Estimated by a model fitted to DFT

Within ML-predicted r2SCAN, interstitial Re with charge +3 in La2O3 (hexagonal) is found to have a migration energy of 1.77 eV.
Within ML-HSE06, interstitial H in the first coordination shell of the P-on-Ga substitution in beta-Ga2O3 in C2/m is found to have a binding energy (positive if they attract) (between neutral defects) of 0.85 eV.
Within ML-HSE06, the N_O-V_O pair in monoclinic HfO2 (remark: shallow levels aren't counted) is found to have a ε(-1/-2) referenced to the valence band edge of 5.57 eV.
N at an interstitial site adjacent to the F-on-Si substitution in Si-I was studied in estimated HSE06, where its binding energy (positive if they attract) (F_Si(+1) + N_i(0) → F_Si–N_i(+1)) equals 2.89 eV.
Within ML-predicted HSE06, Al on the C site next to an extra, interstitial F atom in diamond (remark: shallow levels aren't counted) is found to have a ε(0/-1) above the valence band maximum of 1.68 eV.
Within estimated HSE06, Lu on Zr's site next to Na on Si's site in ZrSiO4 in I41/amd is found to have a binding energy, neutral complex from neutral partners of 1.45 eV.
Within surrogate HSE06, the Be-on-Zn substitution directly beside Cl substituting for O in wurtzite ZnO is found to have a binding energy with pair and constituents neutral of 0.41 eV.
Within ML-predicted HSE06, In on Ga's site next to a vacancy of Ga in wurtzite GaN (remark: shallow levels aren't counted) is found to have a thermodynamic 0/-1 level above the valence band of 1.39 eV.
Sn substituting for Zn and the V_In defect side by side in crystalline InGaZnO4, with Ga and Zn ordered in rows was studied in ML-HSE06, where its binding energy for all-neutral constituents equals 4.79 eV.
Within surrogate HSE06, one Nb atom in place of a host Mo atom next to the Si-on-Mo substitution in 2H-MoS2 in P63/mmc (remark: shallow levels aren't counted) is found to have a distance of the -2/-3 level below the conduction band of 0.18 eV.
The B_La-Be_Al pair in rhombohedral LaAlO3 was studied in ML-predicted HSE06 (remark: shallow levels aren't counted), where its +3/+2 level, VBM-referenced equals 0.2 eV.
A S atom occupying an O site beside C replacing an O atom in bixbyite In2O3 was studied in ML-HSE06, where its neutral complex dissociation energy equals 0.86 eV.
Vanadium migration by the interstitial mechanism in SnO in P4/nmm (tetragonal, charge +5) was studied in ML-r²SCAN, where its migration barrier equals 1.14 eV.
Within ML-estimated r2SCAN, Nb_Pt with a neighbouring V_Pt in fcc Pt is found to have a migration energy of 1.38 eV.
Within surrogate r2SCAN, Cl_O + V_O complex, q = +3 in Sc2O3 (bixbyite) is found to have a migration enthalpy of 2 eV.
Within ML-r2SCAN, Cu(i) carrying total charge 0 in bulk 2H-WS2 is found to have an energy barrier for diffusion (excluding formation) of 0.63 eV.